| Compound | Symmetry | System | Method | Remark | (+1/0) level's depth below the conduction band minimum [eV] |
|---|---|---|---|---|---|
| Ba2In5P5 | Pnma, no. 62 | S at the P position (S_P) | ML-r2SCAN+rVV10 with HSE06 band edges | further charges may be stable | 0.0 |
| Li3Ca2SbO6 | C2/m, no. 12 | H at an interstitial site (H_i) | ML-r2SCAN with HSE06 band edges | further charges may be stable | 1.0 |
| AlN | P42/mnm | Si on N's site | ML-r2SCAN with HSE06 band edges | further charges may be stable | 2.9 |
| AlF3 | R-3c, no. 167 | Ti at the Al position (Ti_Al) | ML-HSE06 hybrid DFT | further charges may be stable | 5.3 |